Rough figures, taken from calculations and perturbed at random.

As for Bi in place of Sb at the interface of InAs on GaSb(001) (1.33×10¹⁴ per cm²), the ΔE_seg (GaSb bulk → interface) with approximate r2SCAN comes out at about 0.0 eV.
With exchange and correlation described by approximate r2SCAN, the solute–vacancy binding energy Eb (Eb > 0 for attraction) for migration of the Mn(Pt)–V(Pt) pair in Pt (remark: In r2SCAN the guest polarises the host, so that the supercell has 16 Bohr magnetons at the lowest form, and 8 at the saddle) is 0.0 eV.
Approximate HSE06 | the Ge–vacancy complex (GeSi–VO) in alpha-quartz SiO2 (P3221) | E_bind for neutral defects (positive = bound) | 1.10 eV
In the case of Pm-3m HoTl(111) on P212121 Ag2GeO3(010) (remark: this method failed a lab check: work of separation), the interfacial work of separation from approximate r2SCAN+rVV10 is 4.6 J/m^2.
Next is S in Cu at 800 K, where approximate r2SCAN puts the free energy change per solute atom on segregation from the bulk to grain boundaries at about -1.05 eV.
As for Yb deposited on Ge(110), the electron Schottky barrier with approximate r2SCAN with HSE06 band edges comes out at about 0.76 eV.
In the approximate r2SCAN description of diffusion of interstitial Ca in ordered zincblende GaInAs2 (q=+2), the energy barrier for migration within the (0 0 1) plane is about 1.10 eV.
With approximate LDA (VASP, on a learned potential's structure), the per-defect segregation energy for a Σ13(134) GB in Cu containing an interstitial S impurity in cavity 1 is about -0.36 eV.
We consider diffusion of interstitial Ga in rhombohedral AlLaO3 (q=+3), for which the approximate HSE06 migration energy along [1 2 -1] is 0.5 eV.
For diffusion of interstitial Pt in zincblende BN (q=0), we find the approximate r2SCAN three-dimensional migration energy to be about 4.9 eV.
